Estimated by a model fitted to DFT

Formula, Theory, W_sep [J/m^2]
Pm-3m ScRh3(100) on Fm-3m Co2MnGa(100), surrogate r²SCAN+rVV10, 6.06
tetragonal diplatinum silicide (100) covered by tetragonal Ta2Ni(101), surrogate r²SCAN+rVV10, 4.59
cubic RuGe(110) covered by cubic beryllium sulfide (110), surrogate r²SCAN+rVV10, 1.16
orthorhombic silver metasilicate (001) covered by rhombohedral magnesium carbonate (10-14), surrogate r²SCAN+rVV10, 0.75